## a-Hf0.77Ta0.18Nb0.05O2.115
ML-r²SCAN results
remark: a learned potential made the glass
static dielectric constant: 19.4

## intermetallic TiNiIn5 [P4/mmm]
ML-r²SCAN results
phonon-limited resistivity at 300 K: 29.1 μΩ cm